Formula & Functional & Barrier height Φ$_{Bn}$ [eV] \\
\hline
rutile-type titanium dioxide (110)–platinum(111) interface & ML-r2SCAN+rVV10 with HSE06 band edges & 0.74 \\